Predictions of a model fitted to DFT for known or invented materials:

## CdTe(110) covered by CaBi2
ML-r2SCAN with HSE06 band edges results
remark: this method failed a lab check
electron barrier: -0.1 eV

## Ag3Sb on InGaP2(001)
ML-r2SCAN with HSE06 band edges results
remark: this method failed a lab check
electron barrier: 1.0 eV

## SiGe(110) covered by Zr3Ir
ML-r2SCAN with HSE06 band edges results
remark: this method failed a lab check
electron barrier: 0.5 eV

## c-BN(110) covered by TiPdGe
ML-r2SCAN with HSE06 band edges results
remark: this method failed a lab check
electron barrier: 3.1 eV

## c-BN(001) covered by Sn
ML-r2SCAN with HSE06 band edges results
remark: this method failed a lab check
electron barrier: 3.3 eV

## c-BN(001) covered by MoB
ML-r2SCAN with HSE06 band edges results
remark: this method failed a lab check
electron barrier: 3.1 eV

## ZnSe(110) covered by YGa6
ML-r2SCAN with HSE06 band edges results
remark: this method failed a lab check
electron barrier: 0.6 eV

## AlN(10-10) covered by TiAl3
ML-r2SCAN with HSE06 band edges results
remark: this method failed a lab check
electron barrier: 2.4 eV